Output of a DFT surrogate (not simulated directly)

ML-DFT (r2SCAN) predicts that Y₄V₂Pd₃Pt₃Rh₄ in P4/mmm has an elastic tensor component C12 of 123 GPa. ML-DFT (r2SCAN) predicts that Mg₂MnCo in Fm3̄m has an elastic tensor component C12 of 51 GPa. ML-DFT (r2SCAN) predicts that TiPdPt₂ in Cmmm has an elastic tensor component C12 of 190 GPa. ML-DFT (r2SCAN) predicts that La₂RuIrSi₄ in Amm2 has an elastic tensor component C12 of 92 GPa. ML-DFT (r2SCAN) gives CsIr₂As₂ in I4/mmm an elastic tensor component C12 of 66 GPa. ML-DFT (r2SCAN) predicts that ZrVSi₂Ni₂Sn₂Rh₂ in P4/nmm has an elastic tensor component C12 of 112 GPa. ML-DFT (r2SCAN) gives LiMg₆B₂ in P3m1 an elastic tensor component C12 of 29 GPa. ML-DFT (r2SCAN) gives BaGaIn₉ in P6₃/mmc an elastic tensor component C12 of 36 GPa. ML-DFT (r2SCAN) gives V5AuSi in P4/mmm an elastic tensor component C12 of 88 GPa. ML-DFT (r2SCAN) predicts that Zr4Ti3Cu4P9Ru3 in P-62m has an elastic tensor component C12 of 115 GPa. ML-DFT (r2SCAN) gives CaCoRhGe₂ in I4̄m2 an elastic tensor component C12 of 67 GPa. ML-DFT (r2SCAN) gives AuVO₃ in Imma an elastic tensor component C12 of 39 GPa.